# Machine-learning estimates for real and hypothetical materials (not calculations)

ML-r2SCAN+rVV10 run on orthorhombic CdBeTe2 (#33) finished: directionally averaged lattice thermal conductivity κ_l at room temperature for a monoisotopic composition (Peierls–Boltzmann equation, r2SCAN) = 5.9 W m-1 K-1
ML-r²SCAN run on glassy HfSiZrAlOx (Hf:Si:Zr:Al = 50:32:10:8) (remark: a learned potential made the glass) finished: static dielectric constant ε_0 = 12.2
ML-optB86b-vdW run on rhombohedral (NH4)2SnBiTe2F3 (#160) finished: predicted bandgap = 1.28 eV
ML-r2SCAN+U run on monoclinic Cr3In3S4O20 (#9) finished: hole effective mass m_p* = 19.0 m₀
ML-r2SCAN with HSE06 band edges run on monoclinic Na3PaPu2N6 (#12), substitutional carbon impurity at the nitrogen site (C_N) (remark: further charges may be stable) finished: (1+/0) CTL above the VBM = 0.53 eV
ML-r²SCAN run on Cd gate on a-SiO2 (remark: a learned potential made the glass; this method failed a lab check) finished: effective workfunction Φ_eff = 3.84 eV
ML-r2SCAN with HSE06's shift run on glassy Si-Zr-O-N (cation ratio Si:Zr = 90:10, N/(N+O) = 0.88) (remark: a learned potential made the glass; this method failed a lab check) finished: predicted Tauc gap = 3.59 eV
ML-r2SCAN+rVV10 run on MgNb2S8 (P-1) finished: electron effective mass = 1.10 m₀
ML-r²SCAN run on glassy SnZnSiOx (Sn:Zn:Si = 60:20:20) (remark: a learned potential made the glass) finished: static dielectric constant ε_0 = 12.2
ML-r²SCAN run on tetragonal NbFe2Pt (#123) finished: bare plasma frequency ω_pl = 4.42 eV
ML-r²SCAN run on monoclinic Li4Cu3AgO8 (#9) finished: enthalpy of formation = -1.12 eV/atom
ML-r²SCAN run on CsCl-type KF finished: predicted bandgap = 7.25 eV
ML-r²SCAN run on orthorhombic BiAsO4 (#52), Bi_As–As_Bi double antisite, charge: 0 finished: close anti-site pair energy = 3.04 eV
ML-r2SCAN+rVV10 run on KNaAgBr3 (P21/m) finished: hole effective mass m_p* = 2.90 m₀
ML-r2SCAN+rVV10 with HSE06 band edges run on Ag (111) on a GeO2 (100) (rutile type) substrate finished: electron Schottky barrier = -0.31 eV
ML-r²SCAN run on ScGa2–GaN (0001) interface finished: interfacial energy = 0.54 J/m²